- Al₂O₃–B₂O₃–PbO glass (57.9 mol% Al₂O₃, 29 mol% B₂O₃, 13.1 mol% PbO): ML-r2SCAN+rVV10 (remark: a learned potential made the glass) density 3.3 g/cm³
- orthorhombic O₂SnTl₂ in P2₁2₁2₁: ML-r²SCAN bulk modulus 17 GPa
- cubic AuC₈In₇ in F4̄3m: ML-r2SCAN, quasi-harmonic to first order mean linear thermal expansion at 300 K by r2SCAN 7 10⁻⁶/K
- triclinic As₇Bi₂₄RhS₄₈ in P1: ML-r2SCAN+rVV10 predicted band gap 1.0 eV
- orthorhombic AsIrS in Pca2₁: ML-r²SCAN predicted band gap 1.7 eV
- tetragonal Cu₂Ni₁₆ReTi₃ in P4̄2m, (001) face: ML-GGA-PBEsol surface energy 2.6 J/m²
- ZnO–SiO₂ glass (52 mol% ZnO, 48 mol% SiO₂): ML-r2SCAN+rVV10 (remark: a learned potential made the glass) density 3.7 g/cm³
- LaIr2 on CdZnTe2(001): ML-r2SCAN with HSE06 band edges (remark: this method failed a lab check) electron barrier 0.3 eV
- La5Fe6Si2C3 in Cmmm: ML-r²SCAN plasma energy in r2SCAN 1.3 eV
- CaRu2C2 in C2/m: ML-GGA-PBEsol phonon-limited resistivity at 300 K 51 μΩ cm
- amorphous As40Ge14Ga24S22: ML-r2SCAN+D3 (remark: a learned potential made the glass) formation energy -0.3 eV/atom
- tetragonal Cu₂ZnGeS₄ (copper zinc germanium sulfide) in I4̄, Li on the Zn site: ML-r2SCAN with HSE06 band edges (remark: further charges may be stable) transition level above valence band (0/-1) 0.1 eV
- RbMgAs in P4/nmm: ML-r²SCAN electronic permittivity by r2SCAN 5.9
- ZrO₂–Bi₂O₃–HfO₂–TeO₂ glass (55.8 mol% ZrO₂, 21.2 mol% Bi₂O₃, 14.5 mol% HfO₂, 8.5 mol% TeO₂): ML-r2SCAN with HSE06's shift (remark: a learned potential made the glass; this method failed a lab check) predicted Tauc gap 3.8 eV
- tetragonal AgAuHfTi in P4/nmm: ML-r²SCAN shear modulus 59 GPa
- TiGa2Al in P4/mmm: ML-r²SCAN plasma frequency 6.5 eV
- orthorhombic Fe₂B (diiron boride) in Pnnm: ML-r²SCAN mean linear thermal expansion at 300 K 9 ppm/K
- MgSTe (12.5% Te)/ZnSeTe (18.75% Te) grown on Si(110): ML-HSE06+SOC (remark: this method failed a lab check) hole barrier from the first layer into the second -1.0 eV
- orthorhombic CuNi₂Ta₄ in Cmmm, neutral vacant Ni site, Ni-rich conditions: ML-r²SCAN formation energy 2.5 eV
- Rh (rhodium), dilute limit of Hf doping: ML-r²SCAN heat of solution from its element -2.6 eV
- monoclinic Br₅IrSn in C2/m: ML-r2SCAN+U+rVV10 hole mass 1.6 m_e
- cubic Nb₃Ru in Fm3̄m: ML-r²SCAN shear modulus 82 GPa
- tetragonal LiSi (lithium monosilicide) in I4₁/a, (110) face: ML-r²SCAN work function 3.6 eV
- rhombohedral K₄Lu₆O₁₄Te in R3c: ML-r²SCAN formation energy -2.9 eV per atom